Predictions of a model fitted to DFT for possibly hypothetical materials (not first-principles results):

formula  symmetry  functional  effective mass of holes [mₑ]
Cl6H11O5N  P1  ML-r2SCAN+rVV10  8.1
BiTeI  Pnma  ML-r2SCAN+rVV10  1.01
Ge12H18MoN6O3  R-3  ML-r2SCAN+rVV10  4.9
NaMn2FeMo2O8  P1  ML-r2SCAN+U  7.1